| Crystal | Space group | System | Theory | Remark | Result |
|---|---|---|---|---|---|
| Pd2Se2Te2VY7 | P2 | (010) face | ML-r2SCAN meta-GGA | - | E_vac − EF 3.24 eV |
| amorphous niobium hafnium tantalum oxide (Nb0.66Hf0.26Ta0.08O2.37) | - | - | ML-r2SCAN meta-GGA | a learned potential made the glass | static k value 20.5 |
| GeMnTm | Pnma | (011) face | ML-DFT (PBEsol) | - | E_vac − EF 3.28 eV |
| Bi16H20S2 | C222_1 | - | ML-HSE06 hybrid DFT | - | predicted VBM–CBM gap 0.41 eV |